Estimates, from a fitted model

> what's the room-temperature ML-estimated highest phonon frequency of La0.96Nd0.04N?
461 cm⁻¹